Surrogate-model predictions

| compound | symmetry | system | method | remark | result |
|---|---|---|---|---|---|
| Ga2O3 | C2/m | Cr migration by the interstitial mechanism, β-phase, charge 0 | ML-predicted r2SCAN | - | migration barrier 0.34 eV |
| SrTiO3 | - | diffusing Ni interstitials in charge state +1, tetragonal | surrogate HSE06 | - | rate-limiting migration barrier 1.66 eV |
| monoclinic HfO2 | - | interstitial N next to interstitial N | ML-predicted HSE06 | - | pair binding energy (N_i(-1) + N_i(-1) → N_i–N_i(-2)) 0.64 eV |
| hexagonal La2O3 | - | Br_O-Sn_La complex | ML-estimated HSE06 | shallow levels aren't counted | ε(+2/0) above the valence band maximum 3.52 eV |
| wurtzite BeO | - | first-neighbour pair formed by a single Ta atom replacing Be and the Na-on-Be substitution | ML-HSE06 | shallow levels aren't counted | energy of the +2/+1 transition below the conduction band bottom 5.73 eV |
| bixbyite In2O3 | - | extra, interstitial Na atom beside a Mo atom occupying an In site | ML-HSE06 | shallow levels aren't counted | (+4/+3) level measured from the valence band maximum 1.25 eV |
| Ge | - | interstitial Hf atom [+4], diamond-cubic | ML-predicted HSE06 | - | migration barrier 1.55 eV |
| bulk hexagonal BN | - | Cd on B's site next to N on B's site | ML-predicted HSE06 | - | binding energy (positive if they attract) (between neutral defects) 2.47 eV |
| rutile SnO2 | - | P at an O site beside Nb on the Sn site | ML-estimated HSE06 | - | neutral binding energy 1.35 eV |
| monoclinic ZrO2 | - | Se_O-Te_O pair | surrogate HSE06 | shallow levels aren't counted | transition level above valence band (-1/-2) 5.07 eV |
| Al2O3 | C2/m | P in interstitial configuration [+1], θ-phase | estimated HSE06 | - | kinetic barrier to long-range diffusion 0.7 eV |
| NiSi2 | Fm-3m | Ru substituting Si and migrating via a Si vacancy, fluorite-type | surrogate r2SCAN | - | migration barrier 2.17 eV |